Compound & Method & Conduction band lineup (film measured from the substrate) [eV] \\
\hline
Fd-3m ZnGa2O4(111) on P213 FeSi(100) & ML-r2SCAN+rVV10 with HSE06 band edges & 0.31 \\
P-3m1 Sr3ZnNb2O9(10-12) on P-4m2 AlGaAs2(100) [zincblende (110)] & ML-r2SCAN+rVV10 with HSE06 band edges & -0.78 \\
tetragonal Ca$_4$Sb$_2$O (001)/rhombohedral ZrCl$_2$ (0001) heterointerface, coincidence cell 2 & ML-r2SCAN+rVV10 with HSE06 band edges & 0.46 \\
P63/mmc LaSeF(10-10) on Pnma BaCO3(001) & ML-r2SCAN+rVV10 with HSE06 band edges & -2.12 \\
trigonal MgCl$_2$ (0001)/cubic La$_2$O$_3$ (110) heterointerface & ML-r2SCAN+rVV10 with HSE06 band edges & -1.90 \\
P41212 MgAs4(100) on F-43m AlP(110) & ML-r2SCAN+rVV10 with HSE06 band edges & 0.13 \\
cubic La$_2$Hf$_2$O$_7$ (110)/chalcopyrite AgInTe$_2$ (001) heterointerface & ML-r2SCAN+rVV10 with HSE06 band edges & 2.92 \\
rhombohedral InF$_3$ (01-12)/rhombohedral InGaZnO$_4$ (11-20) heterointerface & ML-r2SCAN+rVV10 with HSE06 band edges & 0.40 \\
P-3m1 BaMg2As2(10-11) on C2/m ZnV2O6(10-1) & ML-r2SCAN+rVV10 with HSE06 band edges & 0.97 \\
cubic InSb (110)/monoclinic TaON (100) heterointerface & ML-r2SCAN+rVV10 with HSE06 band edges & -0.42 \\
orthorhombic Ca$_3$SiO (001)/monoclinic As$_2$Te$_3$ (100) heterointerface & ML-r2SCAN+rVV10 with HSE06 band edges & 0.60 \\
cubic GaSb (110)/tetragonal Sr$_4$As$_2$O (001) heterointerface & ML-r2SCAN+rVV10 with HSE06 band edges & -0.42 \\
monoclinic HfO$_2$ (10-1)/cubic KBr (100) heterointerface & ML-r2SCAN+rVV10 with HSE06 band edges & 0.06 \\
trigonal BaMg$_2$As$_2$ (0001)/orthorhombic perovskite YScO$_3$ (110) heterointerface & ML-r2SCAN+rVV10 with HSE06 band edges & -1.79 \\
tetragonal Sr$_3$Ti$_2$O$_7$ (001)/rhombohedral GeTe (11-20) heterointerface & ML-r2SCAN+rVV10 with HSE06 band edges & 0.52 \\
cubic Si (110)/trigonal La$_2$O$_2$Se (01-11) heterointerface & ML-r2SCAN+rVV10 with HSE06 band edges & -0.56 \\
Cmce BaSiN2(010) on I4/mcm RbN3(100), fit 2 & ML-r2SCAN+rVV10 with HSE06 band edges & 1.20 \\
tetragonal Ba$_4$As$_2$O (101)/tetragonal La$_2$O$_2$Te (103) heterointerface & ML-r2SCAN+rVV10 with HSE06 band edges & -0.79 \\
monoclinic Nb$_2$O$_5$ (001)/tetragonal Ca$_4$As$_2$O (001) heterointerface & ML-r2SCAN+rVV10 with HSE06 band edges & -1.52 \\
orthorhombic Ag$_3$PS$_4$ (010)/trigonal HfSe$_2$ (0001) heterointerface & ML-r2SCAN+rVV10 with HSE06 band edges & 1.10 \\
Pnma Cs2S(001) on R-3c AlF3(10-14) & ML-r2SCAN+rVV10 with HSE06 band edges & 0.26 \\
cubic MgSe (100)/trigonal SiO$_2$ (10-10) heterointerface & ML-r2SCAN+rVV10 with HSE06 band edges & -2.28 \\
spinel ZnCr$_2$O$_4$ (100)/orthorhombic InPO$_4$ (010) heterointerface & ML-r2SCAN+rVV10 with HSE06 band edges & 0.68 \\
cubic BaO (100)/hexagonal CaAgP (10-10) heterointerface & ML-r2SCAN+rVV10 with HSE06 band edges & 0.16 \\
monoclinic GeS$_2$ (001)/cubic CaTe (100) heterointerface & ML-r2SCAN+rVV10 with HSE06 band edges & -1.01 \\
tetragonal CdGeAs$_2$ (110)/tetragonal LaOF (100) heterointerface & ML-r2SCAN+rVV10 with HSE06 band edges & -2.83 \\
hexagonal InN (0001)A/orthorhombic Sr$_3$P$_4$ (010) heterointerface & ML-r2SCAN+rVV10 with HSE06 band edges & -1.56 \\
rhombohedral YOF (0001)/cubic Si (110) heterointerface, coincidence cell 2 & ML-r2SCAN+rVV10 with HSE06 band edges & 2.03 \\
orthorhombic Ag$_2$SiO$_3$ (010)/trigonal SiO$_2$ (10-11) heterointerface, coincidence cell 2 & ML-r2SCAN+rVV10 with HSE06 band edges & -3.28 \\
B1 MgO (100)/rhombohedral GeTe (11-20) heterointerface & ML-r2SCAN+rVV10 with HSE06 band edges & 4.35 \\
cubic LaAlO$_3$ (110)/hexagonal MoTe$_2$ (0001) heterointerface & ML-r2SCAN+rVV10 with HSE06 band edges & 1.34 \\
β-BaCu$_4$S$_3$ (010)/cubic BaSnO$_3$ (110) heterointerface & ML-r2SCAN+rVV10 with HSE06 band edges & 0.87 \\